Machine-learning estimates, not calculations

YSe(100)/YNiSb(100) by surrogate r2SCAN+rVV10 (remark: this method failed a lab check: work of separation) → interface separation energy 1.12 J m⁻²
TiAl3(112)/Ta(110) by surrogate r2SCAN+rVV10 → interface separation energy 4.02 J m⁻²
Mo2N(001)/ScSe(100) by surrogate r2SCAN+rVV10 → interface separation energy 1.73 J m⁻²
MgGeP2(101)/hexagonal BN(0001) by surrogate r2SCAN+rVV10 → interface separation energy 0.25 J m⁻²
Ru(10-10)/BiOCl(001) by surrogate r2SCAN+rVV10 (remark: this method failed a lab check: work of separation) → interface separation energy 0.76 J m⁻²
HfN(100)/V8N(100) by surrogate r2SCAN+rVV10 → interface separation energy 3.82 J m⁻²
NiAs(10-10)/Sr2TiO4(110) by surrogate r2SCAN+rVV10 (remark: this method failed a lab check: work of separation) → interface separation energy 0.45 J m⁻²
I4/mmm HfH2(112) on Pmmn CuTe(001) by surrogate r2SCAN+rVV10 → interface separation energy 1.3 J m⁻²